Properties predicted by machine learning for known or invented materials (not simulated directly).

| Formula | Space group | System | Theory | Remark | Result |
|---|---|---|---|---|---|
| P63/mmc ScAl3C3(0001) on I4/mcm Cr5B3(101) | - | - | ML-r²SCAN+rVV10 | this method failed a lab check | work of separation (WoS) 3.50 J m⁻² |
| amorphous Ge-Y-Sc-O-N (cation ratio Ge:Y:Sc = 66:26:8, N/(N+O) = 0.23) | - | - | ML-r2SCAN | a learned potential made the glass | form. energy -2.22 eV per atom |
| PtSn | P63/mmc | Pt migration by the vacancy mechanism, path: the easiest | ML-r²SCAN on a learned potential's paths | - | migration energy barrier 1.60 eV |
| Be₄Ca₂BaSi₄B₄O₂₁ | #31 | - | ML-r2SCAN | - | ion-clamped dielectric constant 2.92 |
| amorphous TiBaNbOx (Ti:Ba:Nb = 69:18:13) | - | - | ML-r²SCAN with HSE06's shift | a learned potential made the glass; this method failed a lab check | predicted optical band gap (Tauc) 4.21 eV |
| In₂CI | #194 | - | ML-r²SCAN, quasi-harmonic to first order | - | mean linear thermal expansion coefficient at room temperature from r2SCAN 16.9 10⁻⁶/K |
| Co–Fe–B glass (61 at.% Co, 17 at.% Fe and 22 at.% B) | - | - | ML-r2SCAN | a learned potential made the glass; the modulus is about 15% above a fully relaxed glass's | elastic modulus 184 GPa |
| Zr | #194 | single strontium impurity atom | ML-r2SCAN | - | enthalpy of dissolution of the solute from its elemental form 1.94 eV |